Estimates, from a fitted model

# ML-estimated Debye temperature θ_D [K]; ML-estimated thermal conductivity [W/(m K)]
Fe3NiSb7.84Bi0.16 | 303, 2.48
LiV(CO3)(OH)2 | 477, 2.81
RbNaSe | 203, 1.27
CsSe | 123, 0.69
MnRuV2BrO13 | 307, 2.18
TmPRu | 326, 12.3
NbCo | 382, 15.8
Pt0.0464Fe0.5336In0.36Se2 | 221, 2.64
Cr1.1737Ba0.0363Te2 | 199, 1.71
BaCu2Te2SnSe2 | 196, 0.77
DyReHg | 208, 10.5
SbS | 202, 1.44
Ca3(SiP2)2 | 421, 3.93
BaGeO2 | 269, 1.97
Eu2Sb3Au | 187, 2.22
Ta5Br2Al | 219, 6.2